Q: What does ML-r²SCAN with HSE06's shift give for amorphous Sb51Te39La10 (remark: a learned potential made the glass; this method failed a lab check)?
A: The predicted Tauc gap is 0.57 eV.

Q: What does ML-r²SCAN+rVV10 give for PdSe2 monolayer contacted by Cu(100)?
A: The unrelaxed work of separation is 2.01 J/m².

Q: What does ML-r2SCAN give for a neutral oxygen vacancy defect (Vac_{O}) in Ni6MgO8 in No. 225 (O-rich)?
A: The formation energy is 2.96 eV.

Q: What does ML-r²SCAN+rVV10 give for Y5Ti4Te8P3 in No. 25?
A: The plasma frequency is 1.36 eV.

Task: estimate the ML-r²SCAN with HSE06 band edges result for nitrogen substituting for selenium (N_{Se}) in PtGeSe in No. 29 (in the growth that favours it most) (remark: further charges may be stable).
Answer: formation energy with Fermi level in mid gap 3.99 eV

Task: estimate the ML-r2SCAN result for Ta5W4B2 in No. 59.
Answer: formation energy -0.34 eV per atom

Task: estimate the ML-r²SCAN+rVV10 result for CuCoBiSb (11-23) in No. 160.
Answer: surface energy 0.76 J/m²

Q: What does ML-r²SCAN+rVV10, quasi-harmonic to first order give for CaSn2Sb2 in No. 166?
A: The mean linear thermal expansion at 300 K by r2SCAN is 14.0 10⁻⁶/K.

Task: estimate the ML-r²SCAN+rVV10 result for amorphous Hf47Al43La6Ta4 oxide (remark: a learned potential made the glass).
Answer: Young's modulus 143 GPa

Q: What does ML-r²SCAN+U give for CrHfSbO6 in P21/c (at 300 K)?
A: The isotopically pure lattice thermal conductivity is 13.2 W/(m K).

Q: What does ML-r2SCAN give for a largely disordered BePt/amorphous HfO2 stack, with 4.5 interfacial O atoms per nm² (remark: a learned potential made the glass)?
A: The unrelaxed work of separation is 4.11 J/m².

Q: What does ML-r²SCAN+rVV10 with HSE06 band edges give for MoTe2 monolayer contacted by Ti3C2Cl2 (remark: this method failed a lab check)?
A: The electron barrier is 0.88 eV.

Q: What does ML-r²SCAN, quasi-harmonic to first order give for Ga9Fe3O2 in No. 164?
A: The mean linear thermal expansion at 300 K by r2SCAN is 14.7 10⁻⁶/K.

Q: What does ML-r2SCAN give for PdCoO2 on InAlP2(110)?
A: The interface energy is -3.00 J/m².

Q: What does ML-HSE06 give for Sr7Ti7Ga3P7Os7 in No. 187?
A: The predicted band gap is 0.00 eV.

Task: estimate the ML-r2SCAN result for Y2Ga3Ag8Au14 in No. 139.
Answer: bulk modulus 118 GPa

Q: What does ML-r²SCAN+rVV10 with HSE06 band edges give for As(0001) deposited on AlAs(111)A (remark: this method failed a lab check)?
A: The electron barrier is 1.05 eV.

Q: What does ML-r2SCAN give for PdGe on GaAs(001)?
A: The interface energy is 0.90 J/m².

Q: What does ML-r²SCAN+rVV10 give for the Ti2AlN(0001)/KErS2(10-14) interface (remark: this method failed a lab check)?
A: The work of separation is 1.47 J/m².

Task: estimate the ML-r²SCAN+rVV10 result for W6N5S2 (10-10) in No. 164.
Answer: work function 4.96 eV

Q: What does ML-HSE06 give for Ge2(CN2)N2 in No. 41?
A: The electronic permittivity is 3.65.

Q: What does ML-r2SCAN give for TlNbTeO6 in Ima2?
A: The electronic permittivity by r2SCAN is 4.65.

Task: estimate the ML-r²SCAN+rVV10 result for nickel sulfate (011) in No. 2 (from the bulk band edges).
Answer: ionization potential 8.44 eV

Task: estimate the ML-r²SCAN+rVV10 result for amorphous TiO2-WO3-SiO2 (molar ratio 86:10:4) (remark: a learned potential made the glass).
Answer: Young's modulus 104 GPa

Q: What does ML-HSE06 give for LaRh3O6 in No. 12?
A: The electronic permittivity is 5.50.

Q: What does ML-r²SCAN+rVV10 give for amorphous Al0.7Ta0.3O1.26N0.36 (remark: a learned potential made the glass)?
A: The Young's modulus is 154 GPa.

Q: What does ML-r2SCAN give for amorphous SiO2-ZnO (molar ratio 88:12) (remark: a learned potential made the glass)?
A: The static dielectric constant is 4.40.

Q: What does ML-r²SCAN+rVV10 with HSE06 band edges give for a film of ScAuSn(110) on In2Si2O7(110)?
A: The valence offset (film less substrate) is 4.27 eV.

Task: estimate the ML-r²SCAN+rVV10 result for Sc3HgS (110) in No. 62.
Answer: work function 3.36 eV

Q: What does ML-r²SCAN+rVV10 give for amorphous Se90Zn10 (remark: a learned potential made the glass)?
A: The formation energy is -0.03 eV/atom.

Task: estimate the ML model of a dielectric-dependent hybrid+SOC result for the SrSnO3/LaScO3 heterojunction, pseudomorphic on Ba0.5Pb0.5HfO3(001) (remark: this method failed a lab check).
Answer: electron barrier from the first layer into the second 2.64 eV

Task: estimate the ML-r²SCAN+rVV10 result for KPrSe2 (10-11) in No. 166 (remark: 4f levels left out).
Answer: ionization potential 4.68 eV